# Output of a DFT surrogate (not calculations)

Calculations on Mo₂NiBa₃O₉ [Fm-3m] (calculated at 300 K) with ML-r²SCAN+U yield a lattice contribution to thermal conductivity in the isotopically pure limit of 6 W/mK.
With ML-DFT (r2SCAN), we obtain for Pt₂Cd₃Na₁₂O₁₃ [P1] (temperature: 300) an average LTC at 300 K excluding isotope scattering, from r2SCAN Boltzmann transport calculations of 2.2 W/mK.